According to ML-r2SCAN+rVV10, glassy Si₀.₃₉Sb₀.₂₄P₀.₃₇ (remark: a learned potential made the glass) has an E of 54 GPa.
According to ML-r2SCAN+rVV10, glassy Sn₀.₀₅Ge₀.₁₇Se₀.₇₈ (remark: a learned potential made the glass) has an E of 14 GPa.
At the ML-r2SCAN+rVV10 level, glassy silicon aluminum zirconium oxynitride (Al/(Si+Al+Zr) = 0.37, Zr/(Si+Al+Zr) = 0.18, N/(N+O) = 0.48) (remark: a learned potential made the glass) shows an E of 164 GPa.
At the ML-r2SCAN+rVV10 level, melt-quenched amorphous Mo₀.₅₃Mg₀.₂₆As₀.₂₁ (remark: a learned potential made the glass) shows an E of 108 GPa.
According to ML-r2SCAN+rVV10, amorphous W30Ag30Zn20Si20 oxide (remark: a learned potential made the glass) has an E of 52 GPa.
At the ML-r2SCAN+rVV10 level, glassy Ge₀.₂₄Te₀.₃₃Se₀.₄₃ (remark: a learned potential made the glass) shows an E of 16 GPa.
According to ML-r2SCAN+rVV10, amorphous Al65Ta35 oxynitride with 50% N (remark: a learned potential made the glass) has an E of 167 GPa.
At the ML-r2SCAN+rVV10 level, amorphous Si50Hf50 oxide (remark: a learned potential made the glass) shows an E of 90 GPa.